Machine-learning estimates, not calculations

NaYS2 (10-11)/Th3N4 (0001) stack by estimated r²SCAN+rVV10 → interface separation energy 0.8 J/m^2
NbO (100)/cubic CdS (110) stack by estimated r²SCAN+rVV10 (remark: this method failed a lab check: work of separation) → interface separation energy 2 J/m^2
CrO2 (101)/TaN (10-10) (P-62m) stack by estimated r²SCAN+rVV10 → interface separation energy 3.8 J/m^2
Zr3Te (100)/Ni3S2 (10-11) stack by estimated r²SCAN+rVV10 → interface separation energy 2.8 J/m^2
P63/mmc Pm(0001) on P63/mmc MoSe2(0001) by estimated r²SCAN+rVV10 (remark: this method failed a lab check: work of separation) → interface separation energy 1.4 J/m^2
Fm-3m Ni(100) on F-43m GaSb(100) by estimated r²SCAN+rVV10 (remark: this method failed a lab check: work of separation) → interface separation energy 2.6 J/m^2
PtSe2 (0001)/TaSi2 (10-10) stack by estimated r²SCAN+rVV10 → interface separation energy 1.3 J/m^2
Ca (111)/MoSi-terminated Mo3Si (001) interface by estimated r²SCAN+rVV10 (remark: this method has passed no lab check, and failed one on pairs that react) → work of interfacial separation per unit area 2.4 J/m^2
Y2MoO6 (110)/hexagonal MoTe2 (0001) stack by estimated r²SCAN+rVV10 → interface separation energy 0.2 J/m^2
Co2AlSi2 (0001)/Bi12SiO20 (110) stack by estimated r²SCAN+rVV10 (remark: this method failed a lab check: work of separation) → interface separation energy 1 J/m^2
Sr2NI (10-14)/OsAl2 (110) stack by estimated r²SCAN+rVV10 → interface separation energy 1.2 J/m^2
ZrRu (100)/Cu (110) stack by estimated r²SCAN+rVV10 → interface separation energy 3.5 J/m^2
BiScO3 (010)/SnO2 (100) stack by estimated r²SCAN+rVV10 → interface separation energy 1.9 J/m^2
LaZn5 (10-10)/Li2S (110) stack by estimated r²SCAN+rVV10 (remark: this method failed a lab check: work of separation) → interface separation energy 1.2 J/m^2
Cr2AlC (0001)/InTe (111) stack by estimated r²SCAN+rVV10 → interface separation energy 2.6 J/m^2
TiTc (110)/CaF2 (110) stack by estimated r²SCAN+rVV10 (remark: this method failed a lab check: work of separation) → interface separation energy 0.6 J/m^2
ScB2 (0001)/CoPt (100) stack by estimated r²SCAN+rVV10 → interface separation energy 5.2 J/m^2
NbRu (110)/Sr3P2O8 (0001) stack by estimated r²SCAN+rVV10 (remark: this method failed a lab check: work of separation) → interface separation energy 0.9 J/m^2
MnPS3 (001)/PbF4 (001) stack by estimated r²SCAN+rVV10 → interface separation energy 0.4 J/m^2
Ca4Bi2O (001)/AlSb (110) stack by estimated r²SCAN+rVV10 → interface separation energy 0.4 J/m^2
InTe (100)/Zr (10-10) stack by estimated r²SCAN+rVV10 → interface separation energy 2.4 J/m^2
YPd3 (100)/K3As (10-11) stack by estimated r²SCAN+rVV10 (remark: this method failed a lab check: work of separation) → interface separation energy 1.5 J/m^2
Ag (100)/Yb (100) stack by estimated r²SCAN+rVV10 → interface separation energy 2 J/m^2
CoGe (001)/YMg (110) stack by estimated r²SCAN+rVV10 → interface separation energy 3.3 J/m^2
SmSF (001)/Ga2AsP (112) [zincblende (110)] stack by estimated r²SCAN+rVV10 → interface separation energy 0.5 J/m^2
P63/mcm Nb5N6(0001) on P6/mmm YCu5(0001) by estimated r²SCAN+rVV10 → interface separation energy 2.7 J/m^2
Be (0001)/V3S (101) stack by estimated r²SCAN+rVV10 → interface separation energy 3.2 J/m^2
Cr3C (011)/Nb2GaC (0001) stack by estimated r²SCAN+rVV10 → interface separation energy 5.2 J/m^2
P213 CoSi(111) on R3m Sb2TeSe2(0001) by estimated r²SCAN+rVV10 (remark: this method failed a lab check: work of separation) → interface separation energy 1.4 J/m^2
Ce (001)/NiGe (111) interface by estimated r²SCAN+rVV10 (remark: this method has passed no lab check, and failed one on pairs that react) → work of interfacial separation per unit area 3 J/m^2
Pm-3m ScAl3(110) on Fm-3m Al(111) by estimated r²SCAN+rVV10 → interface separation energy 2 J/m^2
LaPb3 (111)/Mg (0001) stack by estimated r²SCAN+rVV10 → interface separation energy 1.2 J/m^2